Rough figures, taken from calculations and perturbed at random

polar orthorhombic HfO2, Y occupying one Hf site adjacent to Sr at a site normally held by Hf by approximate HSE06 (remark: the host may rearrange around Sr_Hf–Y_Hf(+1)) -> position of the +1/0 level above the VBM 0.84 eV